Al0.25Ga0.75As0.6875P0.3125/ZnMgSe (93.75% Zn), strained to GaAs (001); ML-HSE06 + spin-orbit coupling (remark: this method failed a lab check); electron barrier from the first layer into the second -0.25 eV
InAlAs (37.5% In)/In0.125Al0.875As0.375Sb0.625, strained to GaAs (001); ML-HSE06 + spin-orbit coupling (remark: this method failed a lab check); electron barrier from the first layer into the second -0.20 eV